formula; symmetry; case; theory; remark; result
film of Ce(001) on Si-terminated V₃Si(111); -; -; ML-r2SCAN+rVV10; this method failed a lab check; separation work 3.10 J/m2
a-Nb₀.₉Si₀.₁O₂.₄₅/Ge insulator-semiconductor interface; -; -; ML-r2SCAN with hybrid band edges; "a learned potential made the glass; this method failed a lab check"; conduction band discontinuity (insulator minus the semiconductor) 1.07 eV
K₂HfReO₆; No. 187; diffusion of interstitial potassium, ion charge: 2, path: the easiest; ML-r2SCAN on a learned potential's paths; -; activation energy for migration 0.35 eV
CaAuGaO₄; No. 19; -; ML-r2SCANh; -; formation energy -1.78 eV per atom
CoSi₂ contact to H-terminated diamond(100); -; -; ML-r2SCAN with HSE06 band edges; this method failed a lab check; electron injection barrier 4.91 eV
72.1SnO₂–18.6HfO₂–9.3In₂O₃ glass (mol%); -; -; ML-DFT (r2SCAN); a learned potential made the glass; static relative permittivity ε_r 15.5
Ca3Ga4O9; P-1; -; ML-DFT (r2SCAN); -; hole mass 10.5 m₀
a-Zr₀.₉In₀.₁O₁.₉₅/InP insulator-semiconductor interface; -; -; ML-r2SCAN with hybrid band edges; "a learned potential made the glass; this method failed a lab check"; conduction band discontinuity (insulator minus the semiconductor) 1.91 eV
MgB₂C₂; No. 64; silicon incorporated on the boron sublattice (Si(B)), in the growth that favours it most; ML-r2SCAN with HSE06 band edges; further charges may be stable; midgap formation energy 1.78 eV
MoN(101̄0) contact on NaCl(100), coincidence cell 2; -; -; ML-r2SCAN+rVV10 with HSE06 band edges; this method failed a lab check; electron injection barrier 2.17 eV
56Li₂O–44La₂O₃ glass (mol%); -; -; ML-DFT (r2SCAN); a learned potential made the glass; static relative permittivity ε_r 19.2
Y₅RhSe₄; No. 139; (105) facet; ML-DFT (r2SCAN); -; workfunction 2.83 eV